Estimates, from a fitted model

Columns: ML-estimated enthalpy of formation [eV/atom]; ML-estimated volume modulus [GPa]
NaSmF4 is -4.0, 70
Cu8SnTe6 is -0.17, 53
Hf5Pb3 is -0.36, 103
NaH2ClO (space group Cmcm) is -1.5, 22.7
Yb2Mn17 (space group R-3m) is -0.07, 97
Tl0.9Cd0.1Sn is 0.01, 39.2
Ta2Ir3Cd2O13 is -1.7, 195
Al2FeNb6 (space group P-62m) is -0.19, 169
Ca3O11Ru4 is -2.0, 161
LuCd2 is -0.33, 66
Hf5O2 is -1.7, 175
DyO2 is -3.4, 177
Sr3Sb is -0.74, 25.7
Co2P2S7 is -0.44, 31.1
LaCrCl6O14 is -0.62, 19.9
Tb(NaO)3 is -2.4, 72
Ge3Ga is -0.01, 63
K2SiS3 (space group C2/m) is -1.3, 19.7
C6IF15 is -1.4, 8.5
Pt4Ru is 0.05, 274
CoTe0.534S0.356 is -0.31, 76
TiGe3 is -0.34, 113
HfAlCu2 is -0.37, 137
LuPt5 is -0.56, 208
Rb2NaErBr6 is -2.1, 16.4
Ag5Se3 is -0.12, 62
Bi2Se2.3O0.7 (space group R-3m) is -0.52, 55
Ca4V2O9 is -3.1, 79
Na2MgSe2O8 is -1.6, 45.1
La2GdZr2Pd is -0.31, 56
Hf5O3 is -2.2, 206
AgCuSe2 is -0.15, 47.9